Output of a DFT surrogate for known or invented materials (not calculations):

We ran ML-r²SCAN+rVV10 with HSE06 band edges on the Cu3Au(111)/SrHfO3(001) (orthorhombic perovskite type) interface and found that its electron barrier is 2.31 eV.

When the CuZn(110)/Mg2SiO4(100) (olivine type) interface is calculated with ML-r²SCAN+rVV10 with HSE06 band edges, the electron barrier is 3.43 eV.

When the Ir(001)/In2O3(11−20) (corundum structure) interface is calculated with ML-r²SCAN+rVV10 with HSE06 band edges, the electron barrier is -0.24 eV.

We ran ML-r²SCAN+rVV10 with HSE06 band edges on La(111) on B2O3(01−11) (trigonal boria structure) and found that its electron barrier is 2.42 eV.

We ran ML-r²SCAN+rVV10 with HSE06 band edges on the Co(0001)/SiC(10−10) (4H structure) interface and found that its electron barrier is 1.64 eV.

We ran ML-r²SCAN+rVV10 with HSE06 band edges on the CoAl(110)/ZnO(11−20) (wurtzite type) interface and found that its electron barrier is -0.10 eV.

When Tl(0001) on BeAl2O4(101) (olivine structure) is calculated with ML-r²SCAN+rVV10 with HSE06 band edges, the electron barrier is 4.35 eV.

When the Ce(001)/ZrO2(001) (tetragonal zirconia structure) interface is calculated with ML-r²SCAN+rVV10 with HSE06 band edges, the electron barrier is 0.86 eV.

We ran ML-r²SCAN+rVV10 with HSE06 band edges on the Ti(0001)/YOF(0001) (rhombohedral oxyfluoride type) interface and found that its electron barrier is 1.89 eV.

When Cu(001) on CaZrO3(001) (orthorhombic perovskite structure) is calculated with ML-r²SCAN+rVV10 with HSE06 band edges, the electron barrier is 1.81 eV.

When Sn(100) on Ta2O5(110) (B-type pentoxide structure) is calculated with ML-r²SCAN+rVV10 with HSE06 band edges, the electron barrier is 1.68 eV.

When the Ni(001)/C(110) (diamond structure) interface is calculated with ML-r²SCAN+rVV10 with HSE06 band edges, the electron barrier is 4.09 eV.

We ran ML-r²SCAN+rVV10 with HSE06 band edges on the Au(001)/AlN(11−20) (wurtzite type) interface and found that its electron barrier is 3.32 eV.

We ran ML-r²SCAN+rVV10 with HSE06 band edges on the Cu3Au(111)/Si2N2O(110) (sinoite type) interface and found that its electron barrier is 4.34 eV.

We ran ML-r²SCAN+rVV10 with HSE06 band edges on the Au(111)/Y2O3(110) (bixbyite type) interface and found that its electron barrier is 3.31 eV.

When the Fe(110)/La-terminated La2SiO5(010) (X1 oxyorthosilicate type) interface is calculated with ML-r²SCAN+rVV10 with HSE06 band edges, the electron barrier is 2.15 eV.